ML-r²SCAN gives the 4H-SiC(000-1)–CaPb3 interface an interface energy of 1.57 J/m².